ML estimates for possibly hypothetical materials (not first-principles results)

When rhombohedral Sc$_{4}$PtAg$_{3}$ (space group No. 166) is calculated with ML-r2SCAN, the colour CIELAB (L*) is 68.5.

We ran ML-r2SCAN on hexagonal WMnP$_{2}$ (space group No. 194) and found that its colour CIELAB (L*) is 74.5.

When tetragonal SrPd$_{4}$Zn$_{8}$ (space group No. 139) is calculated with ML-r2SCAN, the colour CIELAB (L*) is 84.9.

We ran ML-r2SCAN on orthorhombic W$_{3}$Cr$_{5}$ (space group No. 38) and found that its colour CIELAB (L*) is 81.0.

When Cu₂ZnAlTe₄ (space group I-4, no. 82) is calculated with ML-r2SCAN, the colour CIELAB (L*) is 49.1.

When TaNbTe6PtW (space group P4/mmm) is calculated with ML-r²SCAN+rVV10, the colour CIELAB (L*) is 70.6.

We ran ML-r2SCAN on rhombohedral V$_{12}$Zn$_{3}$Fe$_{13}$Mo$_{2}$ (space group No. 148) and found that its colour CIELAB (L*) is 79.4.

When tetragonal Ta$_{4}$MgPd$_{3}$ (space group No. 99) is calculated with ML-r2SCAN, the colour CIELAB (L*) is 80.4.

We ran ML-r2SCAN on tetragonal NaCaIn (space group No. 129) and found that its colour CIELAB (L*) is 83.5.

We ran ML-r2SCAN on monoclinic Pd$_{4}$Pt$_{3}$Sb$_{2}$ (space group No. 12) and found that its colour CIELAB (L*) is 80.1.

We ran ML-r2SCAN on tetragonal BaMgRhAl$_{2}$ (space group No. 123) and found that its colour CIELAB (L*) is 73.1.

We ran ML-r2SCAN on rhombohedral LiV$_{2}$Ga$_{4}$Pt$_{2}$Au$_{10}$ (space group No. 166) and found that its colour CIELAB (L*) is 81.1.

When cubic Sc$_{3}$Ru$_{4}$Zn$_{4}$ (space group No. 217) is calculated with ML-r2SCAN, the colour CIELAB (L*) is 79.6.

When orthorhombic Sr$_{4}$CaY$_{3}$Ir$_{4}$Pd$_{4}$ (space group No. 38) is calculated with ML-r2SCAN, the colour CIELAB (L*) is 76.8.

When Y2Pt3Si5 (space group Ibam) is calculated with ML-r2SCAN, the colour CIELAB (L*) is 74.2.

We ran ML-r2SCAN on orthorhombic LaAu$_{3}$Sb (space group No. 63) and found that its colour CIELAB (L*) is 78.0.

We ran ML-r2SCAN on tetragonal Zn$_{2}$Rh$_{4}$Ga$_{3}$Pt (space group No. 115) and found that its colour CIELAB (L*) is 79.2.

We ran ML-r2SCAN on hexagonal TmNiSn (space group No. 189) and found that its colour CIELAB (L*) is 75.8.

When tetragonal YZr$_{2}$InC (space group No. 123) is calculated with ML-r2SCAN, the colour CIELAB (L*) is 76.6.

When orthorhombic Sr$_{4}$ZnRh$_{4}$Au$_{7}$ (space group No. 63) is calculated with ML-r2SCAN, the colour CIELAB (L*) is 77.6.

When hexagonal MgPtZn$_{3}$Sn$_{2}$ (space group No. 194) is calculated with ML-r2SCAN, the colour CIELAB (L*) is 85.2.

We ran ML-r2SCAN on La6Sc2NbNi3Ge6 (space group Pm) and found that its colour CIELAB (L*) is 75.1.

When tetragonal Eu$_{2}$VPt$_{3}$Sn$_{4}$ (space group No. 115) is calculated with ML-r2SCAN, the colour CIELAB (L*) is 77.2.

We ran ML-r2SCAN on tetragonal MgRh$_{4}$Sn$_{2}$Si (space group No. 123) and found that its colour CIELAB (L*) is 73.7.

When hexagonal Mg$_{2}$Zr$_{3}$Pt$_{3}$ (space group No. 193) is calculated with ML-r2SCAN, the colour CIELAB (L*) is 80.1.

We ran ML-r2SCAN on monoclinic CdFeCu$_{10}$Rh$_{2}$Au$_{2}$C (space group No. 10) and found that its colour CIELAB (L*) is 83.0.

When VRhMo (space group R-3m) is calculated with ML-r2SCAN, the colour CIELAB (L*) is 84.3.

We ran ML-r2SCAN on tetragonal NiCuAu (space group No. 129) and found that its colour CIELAB (L*) is 84.2.

When SrRh3P2 (space group C2/m) is calculated with ML-r2SCAN, the colour CIELAB (L*) is 77.4.

We ran ML-r2SCAN on CaNi8Pt4 (space group R3m) and found that its colour CIELAB (L*) is 82.8.

When trigonal Zr$_{4}$OsAu$_{3}$ (space group No. 156) is calculated with ML-r2SCAN, the colour CIELAB (L*) is 76.6.

We ran ML-r2SCAN on cubic Ca$_{2}$Y$_{7}$H$_{18}$ (space group No. 225) and found that its colour CIELAB (L*) is 48.8.